Approximate values from a learned model for materials that may not exist (not first-principles results):

crystal; space group; functional; total (electronic + ionic) dielectric constant
KRb2Cl12; Cm; ML-r2SCAN and r2SCAN+rVV10; 7
Al4SbAs3; P-43m; ML-r2SCAN and r2SCAN+rVV10; 11
Mg2SiO4; Cmcm; ML-PBE0; 10
Li2Ni3F8; C2/m; ML-r2SCAN+U and HSE06; 4.7
Ca6In4GeTe9; P1; ML-r2SCAN+rVV10; 33
K2MgO2; Ibam; ML-HSE06; 9
KClO3; P21/m; ML-r²SCAN; 5.4
La4Ag3Sb3S12; P-1; ML-r²SCAN; 22
SrCuAtO6; P312; ML-r²SCAN; 13
CsK4Al5Si5O20; P-4; ML-HSE06; 6.2
C11H8N2; Cc; ML-r2SCAN and r2SCAN+rVV10; 4.0
NbH4CsCl2; Pnma; ML-r²SCAN; 7
Sr6ZrS6O2; P-1; ML-r²SCAN; 14
Ag2InGaS4; P-3m1; ML-r²SCAN; 16
K2SrNpTe4; P2/m; ML-r2SCAN and r2SCAN+rVV10; 11
CaY2O4; Pnma; ML-r²SCAN; 24
AgAlAs2Se6; C2; ML-r2SCAN and r2SCAN+rVV10; 13
YPSe4; P-42c; ML-r2SCAN and r2SCAN+rVV10; 10
Ag2MgGeTe2S2; C2; ML-r2SCAN and r2SCAN+rVV10; 10
Cs6Pu2Nb3BiO16; P-3m1; ML-r2SCAN and HSE06; 23
Li7NpO6; R3; ML-r2SCAN and HSE06; 11
As2Te2Se; R-3m; ML-r2SCAN and r2SCAN+rVV10; 198
InP4N7; Pmn21; ML-r²SCAN; 16
Zn3MgSe4; I-42m; ML-r²SCAN; 9